These notes report only estimates from a machine-learned model of what the named methods would give, not calculations or measurements. Some random noise has been added.

With the estimated HSE06 functional, the neutral complex binding energy for rutile SnO2 with an extra Zn atom between lattice sites sitting right next to an extra Ru atom between lattice sites works out to about -0.2 eV.
Estimated HSE06 binding energy (cost of moving the two defects far apart, all species neutral) for the Sn-on-W substitution adjacent to interstitial Au in WSe2 (P63/mmc): 1.1 eV.
Estimated HSE06 predicts the neutral complex binding energy for the nearest-neighbour configuration of As at a site normally held by Se and the Na adatom in monolayer WSe2 to be about 2.30 eV.
For reference, the estimated HSE06 pair binding energy (energy of the isolated neutral defects minus that of the neutral pair) for one Hf atom adsorbed on the sheet immediately neighbouring Al on the Mo sublattice in monolayer MoSe2 is 2.6 eV.
Applied to a vacancy on the P sublattice adjacent to an extra Al atom between lattice sites in zinc-blende GaP (remark: all defects neutral), estimated HSE06 gives the pairwise binding energy as 3.3 eV.
The predicted pairwise binding energy for one vanadium atom in an interstitial position and substitutional Se on the O site side by side in rutile TiO2 (remark: all defects neutral), using estimated HSE06, is about 0.34 eV.
We consider a complex of the Si-on-Sr substitution and a single Sb atom replacing O at nearest-neighbour separation in SrTiO3, for which the estimated HSE06 binding energy (drop in energy from two distant neutral defects to one neutral pair) is 5.0 eV.
